Compound  Space group  Case  Theory  VBM depth below vacuum [eV]
Mg₃B₆C₈ (0001)  No. 173  from the bulk band edges  ML-DFT (r2SCAN)  3.7
Eu₂AlSbO₇ (121)  No. 74  from the bulk band edges  ML-DFT (r2SCAN)  6.0
hafnium titanate (HfTiO₄)  No. 88  (110) surface, from the bulk band edges  ML-DFT (r2SCAN)  7.6
Tutton's salt K₂Fe(SO₄)₂·6H₂O (010)  -  from the bulk band edges  ML-r²SCAN+U  4.7
Zr₂SnO₆ (310)  No. 136  from the bulk band edges  ML-DFT (r2SCAN)  7.5
Ba₂La₃Mg₃P₃SO₄ (010)  No. 6  from the bulk band edges  ML-hybrid DFT (HSE06)  3.8
Cs2La2Te3S  P3m1  (0001) surface, from the bulk band edges  ML-hybrid DFT (HSE06)  2.1
beta-trilithium hexafluorogallate (110)  -  from the bulk band edges  ML-hybrid DFT (HSE06)  10.6
Mg2ZnO3  P-3m1  (10-12) surface, from the bulk band edges  ML-DFT (r2SCAN)  5.3
RbYSe2  R-3m  (10-11) surface, from the bulk band edges  ML-r²SCAN+rVV10  4.4
Al₂SbAs (301)  No. 122  from the bulk band edges  ML-hybrid DFT (HSE06)  5.4
calcium difluoride (CaF₂)  No. 60  (110) surface, from the bulk band edges  ML-hybrid DFT (HSE06)  9.3
trigermanium tetranitride (Ge₃N₄)  No. 227  (210) surface, from the bulk band edges  ML-DFT (r2SCAN)  6.5
TlYP₂ (101)  No. 122  from the bulk band edges  ML-hybrid DFT (HSE06)  4.8
Sr2ScSbO6  P21/c  (100) surface, from the bulk band edges  ML-hybrid DFT (HSE06)  7.5
Rb₃GdSi₂O₇ (101̄2)  No. 194  from the bulk band edges  ML-hybrid DFT (HSE06)  5.4